# ML estimates for materials that may not exist

Within ML-r2SCAN+rVV10 with HSE06 band edges, I4/mcm Ni2B(101) on R-3 MgPSe3(0001) (remark: this method failed a lab check) is found to have a Schottky barrier height for electrons of 1.48 eV.
the Nb5Se4(110)/trigonal silica(10-10) interface was studied in ML-r2SCAN+rVV10 with HSE06 band edges (remark: this method failed a lab check), where its Schottky barrier height for electrons equals 3.23 eV.
Fm-3m ThP(100) on Fm-3m SrO(100) was studied in ML-r2SCAN+rVV10 with HSE06 band edges (remark: this method failed a lab check), where its Schottky barrier height for electrons equals 0.76 eV.
the pentamolybdenum trisilicide (100)/tin dioxide (110) interface, fit 2 was studied in ML-r2SCAN+rVV10 with HSE06 band edges (remark: this method failed a lab check), where its Schottky barrier height for electrons equals -0.33 eV.
Within ML-r2SCAN+rVV10 with HSE06 band edges, Fm-3m Co(111) on Fm-3m Ar(111) (remark: this method failed a lab check) is found to have a Schottky barrier height for electrons of 4.06 eV.
Within ML-r2SCAN+rVV10 with HSE06 band edges, the LaCu2(10-11)/zinc metavanadate (10-1) interface (remark: this method failed a lab check) is found to have a Schottky barrier height for electrons of 0.46 eV.
the Cu2SnTe3(010)/rhombohedral gallium oxide (01-12) interface was studied in ML-r2SCAN+rVV10 with HSE06 band edges (remark: this method failed a lab check), where its Schottky barrier height for electrons equals 1.08 eV.
Within ML-r2SCAN+rVV10 with HSE06 band edges, I4/mmm La2BiO2(101) on Pm-3m Ca3SnO(100) (remark: this method failed a lab check) is found to have a Schottky barrier height for electrons of 0.75 eV.
Within ML-r2SCAN+rVV10 with HSE06 band edges, the molybdenum phosphide (10-10)/selenium dioxide (100) interface (remark: this method failed a lab check) is found to have a Schottky barrier height for electrons of 1.36 eV.
Within ML-r2SCAN+rVV10 with HSE06 band edges, P63/mmc Ti(10-11) on R-3 Te4O9(0001) (remark: this method failed a lab check) is found to have a Schottky barrier height for electrons of 0.30 eV.
Within ML-r2SCAN+rVV10 with HSE06 band edges, the ScNi2(111)/t-HfO2(101) interface (remark: this method failed a lab check) is found to have a Schottky barrier height for electrons of 1.80 eV.
Within ML-r2SCAN+rVV10 with HSE06 band edges, the copper diselenide (010)/Sr2PdO3(101) interface (remark: this method failed a lab check) is found to have a Schottky barrier height for electrons of 1.24 eV.
the Pt3Si(110)/gallium phosphide (110) interface was studied in ML-r2SCAN+rVV10 with HSE06 band edges (remark: this method failed a lab check), where its Schottky barrier height for electrons equals 1.22 eV.
Pm-3m Ti3InN(111) on P3121 GeO2(10-10) was studied in ML-r2SCAN+rVV10 with HSE06 band edges (remark: this method failed a lab check), where its Schottky barrier height for electrons equals 0.66 eV.
Within ML-r2SCAN+rVV10 with HSE06 band edges, Fm-3m Th(111) on Fm-3m PbPo(111) (remark: this method failed a lab check) is found to have a Schottky barrier height for electrons of -0.48 eV.
Fm-3m Au(110) on Pbca ZnAs(001) was studied in ML-r2SCAN+rVV10 with HSE06 band edges (remark: this method failed a lab check), where its Schottky barrier height for electrons equals 0.80 eV.
Within ML-r2SCAN+rVV10 with HSE06 band edges, the yttrium dodecaboride (100)/barium oxide (100) interface, fit 2 (remark: this method failed a lab check) is found to have a Schottky barrier height for electrons of 0.14 eV.
Within ML-r2SCAN+rVV10 with HSE06 band edges, the scandium monosilicide (010)/calcium selenide (100) interface (remark: this method failed a lab check) is found to have a Schottky barrier height for electrons of 0.39 eV.
Within ML-r2SCAN+rVV10 with HSE06 band edges, the silver(111)/palladium dioxide (110) (Pnnm) interface (remark: this method failed a lab check) is found to have a Schottky barrier height for electrons of 0.55 eV.
Fm-3m Ag(111) on Fm-3m RbF(100) was studied in ML-r2SCAN+rVV10 with HSE06 band edges (remark: this method failed a lab check), where its Schottky barrier height for electrons equals 3.50 eV.
the LuIr2(110)/magnesium tantalate (101) interface was studied in ML-r2SCAN+rVV10 with HSE06 band edges (remark: this method failed a lab check), where its Schottky barrier height for electrons equals 0.72 eV.
Within ML-r2SCAN+rVV10 with HSE06 band edges, the aluminum(111)/copper antimony disulfide (001) interface (remark: this method failed a lab check) is found to have a Schottky barrier height for electrons of 0.55 eV.
Within ML-r2SCAN+rVV10 with HSE06 band edges, the nickel(II) sulfide (10-11)/indium nitride (0001)B interface, fit 2 (remark: this method failed a lab check) is found to have a Schottky barrier height for electrons of -0.65 eV.
Fm-3m PaN(110) on P63mc InN(10-10), fit 2 was studied in ML-r2SCAN+rVV10 with HSE06 band edges (remark: this method failed a lab check), where its Schottky barrier height for electrons equals -0.83 eV.
Within ML-r2SCAN+rVV10 with HSE06 band edges, Fm-3m TbAs(100) on Pna21 BeSiN2(100) (remark: this method failed a lab check; 4f levels left out) is found to have a Schottky barrier height for electrons of 3.73 eV.
Within ML-r2SCAN+rVV10 with HSE06 band edges, the zirconium tritelluride (001)/Bi2In4S9(001) interface (remark: this method failed a lab check) is found to have a Schottky barrier height for electrons of 1.39 eV.
the gold(111)/Zr3GeO8(001) interface was studied in ML-r2SCAN+rVV10 with HSE06 band edges (remark: this method failed a lab check), where its Schottky barrier height for electrons equals 1.77 eV.
Fm-3m NdSb(100) on P21/m V2O5(001) was studied in ML-r2SCAN+rVV10 with HSE06 band edges (remark: this method failed a lab check; 4f levels left out), where its Schottky barrier height for electrons equals 0.30 eV.
Within ML-r2SCAN+rVV10 with HSE06 band edges, the titanium disilicide (111) (Fddd)/tin dioxide (100) interface, fit 3 (remark: this method failed a lab check) is found to have a Schottky barrier height for electrons of -0.41 eV.
Within ML-r2SCAN+rVV10 with HSE06 band edges, the monoclinic molybdenum dioxide (10-1)/neodymium orthoborate (101) interface, fit 3 (remark: this method failed a lab check; 4f levels left out) is found to have a Schottky barrier height for electrons of 4.26 eV.
Fm-3m Rh(110) on P-3m1 SrZn2P2(10-11) was studied in ML-r2SCAN+rVV10 with HSE06 band edges (remark: this method failed a lab check), where its Schottky barrier height for electrons equals 0.64 eV.
Within ML-r2SCAN+rVV10 with HSE06 band edges, Pm-3m TbMg(100) on Fmmm Rb2V3(011) (remark: this method failed a lab check; 4f levels left out) is found to have a Schottky barrier height for electrons of 0.28 eV.